Properties predicted by machine learning for known or invented materials (not calculations):

LaZn2Ga [P6_3/mmc], Ga and La on each other's sites, charge: 0 by ML-DFT (r2SCAN) => total energy change on exchanging the positions of two nearby atoms 2.95 eV
LiHfS2 [R3m] by ML-r²SCAN+rVV10 => plasma frequency 4.00 eV
Au2CoGe(111) surface [Fm-3m] by ML-DFT (r2SCAN) => work function 4.90 eV
(Be,Ti)Ox-inserted amorphous SiO2/HfO2 (inserted cations: 75% Be, 25% Ti) by ML-DFT (r2SCAN) (remark: a learned potential made the glass; this method failed a lab check; the HfO2 is largely crystalline) => Vth shift 0.117 V
K7LaIn2H12I4 [Pmmn], at 300 K by ML-r²SCAN+rVV10 => isotopically pure lattice thermal conductivity 0.70 W/mK
Li4BaSb2 [R-3m], temperature: 300 by ML-r²SCAN+rVV10 => isotopically pure average lattice thermal conductivity at room temperature (r2SCAN, BTE) 3.4 W/mK
Ca3Sc2O6 [I4/mmm] by ML-DFT (r2SCAN) => static dielectric constant 30.6
NbAl12 [P6_3/m] by ML-DFT (r2SCAN) => ΔEf -0.04 eV atom⁻¹
SnIF(001) surface [P2_12_12_1] by ML-DFT (r2SCAN) => E_surf 0.06 J/m²
Ce6MgSi2S14 [P3] by ML-DFT (r2SCAN) => predicted band gap 0.67 eV
In0.8125Al0.1875As0.375P0.625/Al0.6875Ga0.3125Sb heterostructure, (001) orientation, at the in-plane lattice constant of InAs by ML-HSE06 + spin-orbit coupling (remark: this method failed a lab check) => conduction band discontinuity ΔEc (positive if higher in the second layer) 0.87 eV
β-Al1.5Ga0.5O3/β-Al0.25In0.5Ga1.25O3 heterostructure, (010) orientation, at the in-plane lattice constant of β-Ga2O3 by an ML model of a dielectric-dependent hybrid + spin-orbit coupling (remark: this method failed a lab check) => valence band discontinuity ΔEv (positive if higher in the first layer) -0.27 eV
Hg2HI2F [P-4m2] by ML-r²SCAN+rVV10 => predicted band gap 1.26 eV
BaCu2Se2 [Pnma], Ba vacancy by ML-hybrid DFT (HSE06) (remark: further charges may be stable) => E(0/1−) - E_VBM 0.04 eV
Mg2CdSnSe2S2 [C2] by ML-DFT (r2SCAN) => isotopically pure average lattice thermal conductivity at room temperature (r2SCAN, BTE) 2.53 W/mK
RbLaMnRuAsO2Te [P4/nmm] by ML-DFT (r2SCAN) => predicted band gap 0.00 eV
Ag3(AsCl6)I2 [C2/m] by ML-r²SCAN+rVV10 => me* 0.88 m_0
NdSbO4(11-2) surface [P2_1/c] by ML-r²SCAN+rVV10 (remark: 4f levels left out) => ionisation energy 6.79 eV
GeAl3As2Se2 [P-4m2], Ge vacancy, in the growth that favours it most by ML-r²SCAN with HSE06 band edges (remark: further charges may be stable) => defect formation enthalpy with the Fermi energy at midgap 1.37 eV
MgZn7SnBi16Rh7 [Cmcm] by ML-DFT (r2SCAN) => modulus of rigidity (G) 27.4 GPa
CaBi2O6 [P-31m], calcium hopping between interstitial positions, ion charge: 2, path: the easiest by ML-HSE06 on a learned potential's paths => E_mig 1.23 eV
PtAg14Au(011) surface [Amm2] by ML-DFT (r2SCAN) => work function 4.37 eV
Zn0.375Mg0.625Se0.625Te0.375/MgS0.3125Te0.6875 heterostructure, (001) orientation, at the in-plane lattice constant of ZnTe by ML-HSE06 + spin-orbit coupling (remark: this method failed a lab check) => conduction band discontinuity ΔEc (positive if higher in the second layer) 0.39 eV
Bi12SnO20 [I23], hydrogen interstitial (H_i) by an ML model of the study of a defect (r²SCAN, against HSE06's band edges) (remark: further charges may be stable) => mid-gap defect formation energy in the most favourable chemical-potential limit 0.19 eV